Machine-learning estimates, not calculations

Calculations on interstitial nickel ($\mathrm{Ni_{i}}$) diffusion in 4H-silicon carbide (P6$_{3}$mc, hexagonal) (q=+2) with estimated hybrid DFT (HSE06) yield a migration barrier of 2.37 eV. Calculations on vacancy-mediated chromium diffusion on the germanium sublattice in diamond-cubic germanium (Fd-3m, cubic) (q=-1) with ML-estimated hybrid DFT (HSE06) yield a migration barrier of 1.03 eV.